# Output of a DFT surrogate for materials that may not exist (not calculations)

ML-r²SCAN gives a neutral Y vacancy in Y2Cu9Zn3 (space group C222) (Y-rich) a ΔEf of 3.09 eV.
ML-r2SCAN+rVV10 gives the Cu3Au(111)/BN(110) (zinc blende type) interface (remark: this method failed a lab check) an ideal work of separation of 0.97 J m⁻².